# Learned estimates of DFT results for materials that may not exist (not first-principles results)

Calculations on ordered Ba0.5Sr0.25Ca0.25F2 in P-3m1, #164 (evaluated at temperature T = 300 K) with ML-r2SCAN yield a lattice thermal conductivity without isotope scattering of 2.05 W m-1 K-1.
With ML-r2SCAN, we obtain for GaZnSe2 in Pnnm, #58 a direction-averaged phonon thermal conductivity of the isotopically pure crystal at 300 K from the Boltzmann transport equation with r2SCAN of 6.0 W m-1 K-1.
With ML-r2SCAN, we obtain for Ga4CdSrO8 in Imm2, #44 a direction-averaged phonon thermal conductivity of the isotopically pure crystal at 300 K from the Boltzmann transport equation with r2SCAN of 1.34 W m-1 K-1.
Calculations on Pt3MgO7 in R-3, #148 (temperature: 300) with ML-r2SCAN yield a direction-averaged phonon thermal conductivity of the isotopically pure crystal at 300 K from the Boltzmann transport equation with r2SCAN of 54 W m-1 K-1.
With ML-r2SCAN+rVV10, we obtain for SnCaS2 in Pm, #6 a direction-averaged phonon thermal conductivity of the isotopically pure crystal at 300 K from the Boltzmann transport equation with r2SCAN of 3.09 W m-1 K-1.
Calculations on SnCaF6 in R-3, #148 (evaluated at temperature T = 300 K) with ML-r2SCAN yield a lattice thermal conductivity without isotope scattering of 1.52 W m-1 K-1.
Calculations on HfZn2O4 in C2/m, #12 with ML-r2SCAN yield a direction-averaged phonon thermal conductivity of the isotopically pure crystal at 300 K from the Boltzmann transport equation with r2SCAN of 12.7 W m-1 K-1.
Calculations on SnScAgS3 in P2_1/m, #11 (temperature: 300) with ML-r2SCAN yield a direction-averaged phonon thermal conductivity of the isotopically pure crystal at 300 K from the Boltzmann transport equation with r2SCAN of 0.87 W m-1 K-1.
Calculations on RhAl16Ag15Se24S8 in P1, #1 (evaluated at temperature T = 300 K) with ML-r2SCAN yield a lattice thermal conductivity without isotope scattering of 0.57 W m-1 K-1.
With ML-r2SCAN+rVV10, we obtain for ScLaBa3Se6 in R-3c, #167 (evaluated at temperature T = 300 K) a lattice thermal conductivity without isotope scattering of 1.55 W m-1 K-1.
Calculations on AuAgF4 in Fddd, #70 (evaluated at temperature T = 300 K) with ML-r2SCAN yield a lattice thermal conductivity without isotope scattering of 1.00 W m-1 K-1.
With ML-r2SCAN, we obtain for KRbSi2GeTe10 in Cm a direction-averaged phonon thermal conductivity of the isotopically pure crystal at 300 K from the Boltzmann transport equation with r2SCAN of 0.247 W m-1 K-1.
Calculations on Y2GeF2 in P-3m1, #164 with ML-r2SCAN+rVV10 yield a direction-averaged phonon thermal conductivity of the isotopically pure crystal at 300 K from the Boltzmann transport equation with r2SCAN of 4.8 W m-1 K-1.
With ML-r2SCAN+rVV10, we obtain for IrAsS in Pbca, #61 (evaluated at temperature T = 300 K) a lattice thermal conductivity without isotope scattering of 33 W m-1 K-1.
Calculations on TbSBr in Pnma, #62 (evaluated at temperature T = 300 K) with ML-r2SCAN+rVV10 yield a lattice thermal conductivity without isotope scattering of 2.32 W m-1 K-1.
With ML-r2SCAN, we obtain for IrRu3Sn6LaSe6 in R3, #146 a direction-averaged phonon thermal conductivity of the isotopically pure crystal at 300 K from the Boltzmann transport equation with r2SCAN of 1.79 W m-1 K-1.